# Machine-learning estimates for real and hypothetical materials (not calculations)

ML-r2SCAN+rVV10 run on tantalum nitride (110)/palladium disulfide monolayer contact finished: ideal work of separation (unrelaxed) = 4.81 J m-2
ML-r2SCAN+rVV10 run on titanium(10-10)/zirconium nitride chloride monolayer contact finished: ideal work of separation (unrelaxed) = 1.37 J m-2
ML-r2SCAN+rVV10 run on tungsten(111)/molybdenum disulfide monolayer contact finished: ideal work of separation (unrelaxed) = 2.20 J m-2
ML-r2SCAN+rVV10 run on antimony(0001)/tungsten disulfide monolayer contact finished: ideal work of separation (unrelaxed) = 0.25 J m-2
ML-r2SCAN+rVV10 run on monolayer PtSe2 on Pt3Sn(111) finished: ideal work of separation (unrelaxed) = 1.20 J m-2
ML-r2SCAN+rVV10 run on monolayer antimonene on Au(111) finished: ideal work of separation (unrelaxed) = 0.95 J m-2
ML-r2SCAN+rVV10 run on cobalt(0001)/hafnium disulfide monolayer contact finished: ideal work of separation (unrelaxed) = 1.17 J m-2
ML-r2SCAN+rVV10 run on chromium(110)/hafnium disulfide monolayer contact finished: ideal work of separation (unrelaxed) = 2.41 J m-2